Estimates, from a fitted model

Columns: ML-estimated band gap [eV]; ML-estimated formation enthalpy [eV atom⁻¹]; ML-estimated Debye temperature Θ_D [kelvin]
Zn0.95Mn0.05Ga2Se4 = 2.43, -0.79, 256
TaCuTe3 = 0.24, -0.36, 168
In0.94Ga1.06HgO4 = 2.50, -1.6, 328
P-3m1 KAu3Se1.2Te0.8 = 1.29, -0.35, 111
KCeGeTe4 = 1.19, -1.0, 137
In0.1Al0.9P = 2.46, -0.73, 482
P2_1/c K1.84Cs0.16TeI6 = 1.40, -0.8, 112
YTa2NO5 = 2.54, -3.0, 458